Q: What does ML-r2SCAN meta-GGA give for RuHgAg<sub>2</sub>F<sub>8</sub> (P2/m, No. 10)?
A: The spacing between the uppermost valence band and the next one of like spin is 0.176 eV.

Q: What does ML-r2SCAN+rVV10 give for UCaNa<sub>2</sub>Se<sub>4</sub> (P2/m, No. 10)?
A: The spacing between the uppermost valence band and the next one of like spin is 0.308 eV.

Task: estimate the ML-r2SCAN+rVV10 result for C<sub>18</sub>H<sub>24</sub>CuN<sub>6</sub>O<sub>6</sub> (P-1, No. 2).
Answer: spacing between the uppermost valence band and the next one of like spin 0.502 eV

Q: What does ML-r2SCAN+U give for Cr<sub>2</sub>YSbO<sub>8</sub> (P-1, No. 2)?
A: The spacing between the uppermost valence band and the next one of like spin is 0.088 eV.

Task: estimate the ML-r2SCAN+rVV10 result for C12H28W2CuN4O10 (P-1).
Answer: spacing between the uppermost valence band and the next one of like spin 0.703 eV

Task: estimate the ML-r2SCAN+rVV10 result for NpMgK<sub>2</sub>Cl<sub>6</sub> (Fm-3m, No. 225).
Answer: spacing between the uppermost valence band and the next one of like spin 0.036 eV

Q: What does ML-r2SCAN+U give for Ca<sub>2</sub>MoO<sub>9</sub>P<sub>2</sub> (Cc, No. 9)?
A: The spacing between the uppermost valence band and the next one of like spin is 0.016 eV.

Q: What does ML-r2SCAN+U give for BaZnCoAs<sub>2</sub>O<sub>8</sub> (P-1, No. 2)?
A: The spacing between the uppermost valence band and the next one of like spin is 0.018 eV.

Task: estimate the ML-r2SCAN+U result for Mg4CoO5 (P3m1).
Answer: spacing between the uppermost valence band and the next one of like spin 0.008 eV

Q: What does ML-r2SCAN+U give for CoCaRb<sub>2</sub>F<sub>6</sub> (Fm-3m, No. 225)?
A: The spacing between the uppermost valence band and the next one of like spin is 0.002 eV.

Task: estimate the ML-r2SCAN meta-GGA result for EuSr<sub>2</sub>NaF<sub>8</sub> (P-1, No. 2).
Answer: spacing between the uppermost valence band and the next one of like spin 0.013 eV

Q: What does ML-r2SCAN meta-GGA give for SrU2S5 (P21/c)?
A: The spacing between the uppermost valence band and the next one of like spin is 0.001 eV.

Task: estimate the ML-r2SCAN+rVV10 result for Si<sub>14</sub>H<sub>14</sub>B<sub>2</sub>CuN<sub>2</sub>O<sub>8</sub>S<sub>4</sub> (P-1, No. 2).
Answer: spacing between the uppermost valence band and the next one of like spin 0.155 eV

Q: What does ML-r2SCAN+rVV10 give for C<sub>12</sub>H<sub>8</sub>MnS<sub>2</sub>O<sub>4</sub> (P-1, No. 2)?
A: The spacing between the uppermost valence band and the next one of like spin is 0.129 eV.

Q: What does ML-r2SCAN+U give for FrNiGaF6 (Pnma)?
A: The spacing between the uppermost valence band and the next one of like spin is 0.002 eV.

Task: estimate the ML-r2SCAN+U+rVV10 result for MoCaTlCl<sub>6</sub> (P-31c, No. 163).
Answer: spacing between the uppermost valence band and the next one of like spin 0.021 eV